{"formula": "AgPdF3", "sg": "R-3c", "xc": "ML-r²SCAN", "m_e* [mₑ]": 1.7}
{"formula": "Rb4Zr3Ge5F30", "sg": "P212121", "xc": "ML-r2SCAN+rVV10", "m_e* [mₑ]": 21}
{"formula": "C18H10F2N2O4", "sg": "P-1", "xc": "ML-r2SCAN+rVV10", "m_e* [mₑ]": 6}
{"formula": "BaRu(BO3)2", "sg": "I-4", "xc": "ML-r²SCAN", "m_e* [mₑ]": 7}
{"formula": "Tl2CdTcI8", "sg": "P-1", "xc": "ML-r2SCAN+rVV10", "m_e* [mₑ]": 4}
{"formula": "Al6Zn6Si2P5N21", "sg": "Pna21", "xc": "ML-r2SCAN+rVV10", "m_e* [mₑ]": 0.5}
{"formula": "CaRu(OH)2S2", "sg": "P-3m1", "xc": "ML-HSE06 with spin-orbit coupling where it matters, over all directions", "m_e* [mₑ]": 0.9}
{"formula": "C16H17AlBrInGe", "sg": "P-1", "xc": "ML-r2SCAN+rVV10", "m_e* [mₑ]": 4}
{"formula": "LaSn(PO4)2", "sg": "C2", "xc": "ML-r2SCAN+U", "m_e* [mₑ]": 7}
{"formula": "Ca4NiHf3O12", "sg": "P-1", "xc": "ML-r²SCAN", "m_e* [mₑ]": 1.2}
{"formula": "Na6O(AsO4)I", "sg": "F-43m", "xc": "ML-r²SCAN", "m_e* [mₑ]": 0.4}
{"formula": "Ba2VS3F", "sg": "Pmmn", "xc": "ML-r2SCAN+U", "m_e* [mₑ]": 6}
{"formula": "CuDy2O4", "sg": "R-3", "xc": "ML-r2SCAN+rVV10", "m_e* [mₑ]": 6}
{"formula": "RbKNaH3", "sg": "P21/m", "xc": "ML-r²SCAN", "m_e* [mₑ]": 0.6}
{"formula": "LiNaAsH", "sg": "P3m1", "xc": "ML-r2SCAN+rVV10", "m_e* [mₑ]": 0.24}
{"formula": "Ga2Sn2Se5", "sg": "Pna21", "xc": "ML-r2SCAN+rVV10", "m_e* [mₑ]": 0.5}
{"formula": "SrCuIr3F22", "sg": "Pnma", "xc": "ML-r2SCAN+rVV10", "m_e* [mₑ]": 20}
{"formula": "Li5Al5Zn2Cd3Te15", "sg": "Cm", "xc": "ML-r2SCAN+rVV10", "m_e* [mₑ]": 0.3}
{"formula": "TlMgYBr6", "sg": "P312", "xc": "ML-r2SCAN+rVV10", "m_e* [mₑ]": 1.6}
{"formula": "In24Al7BN32", "sg": "P1", "xc": "ML-r²SCAN", "m_e* [mₑ]": 0.15}
{"formula": "CaMgZn2O4", "sg": "I-42m", "xc": "ML-r²SCAN", "m_e* [mₑ]": 0.3}
{"formula": "RbPdIO6", "sg": "P42/nmc", "xc": "ML-r²SCAN", "m_e* [mₑ]": 1.8}
{"formula": "K4Rb2Zr3Ag6Te12", "sg": "P-1", "xc": "ML-r2SCAN+rVV10", "m_e* [mₑ]": 1.7}
{"formula": "NH4La(SO4)2", "sg": "P21/m", "xc": "ML-r²SCAN", "m_e* [mₑ]": 26}